MgZrPd (space group R-3m) | ML-DFT-r2SCAN | volume 19.4 Å³/atom
LuY23Ge2O40 (space group P1) | ML-r2SCANh | volume 14.2 Å³/atom
BeSiAg6Sn4Pt6 (space group Cmme) | ML-DFT (LDA) | volume 17.1 Å³/atom
PtIr3Mn4 (space group P4/mmm) | ML-DFT-r2SCAN | volume 14.0 Å³/atom
LiLaO2 (space group R-3m) | ML-DFT-r2SCAN | volume 14.2 Å³/atom
Sn2Gd3 (space group P21/c) | ML-DFT-r2SCAN | volume 29.4 Å³/atom
Al31GaN32 (space group P-43m) | ML-DFT-r2SCAN | volume 10.4 Å³/atom
Ir9Ag2La12Sr3 (space group R-3m) | ML-r2SCAN+rVV10 | volume 28.0 Å³/atom
Bi4Pt3PdBa2 (space group P-4m2) | ML-r2SCAN+rVV10 | volume 26.0 Å³/atom
IrSnO4 (space group Cmmm) | ML-DFT-HSE06 | volume 11.4 Å³/atom
CaGa10In (space group Pmmm) | ML-DFT-r2SCAN | volume 20.2 Å³/atom
Al4Mg3Mn (space group P-1) | ML-DFT-r2SCAN | volume 17.6 Å³/atom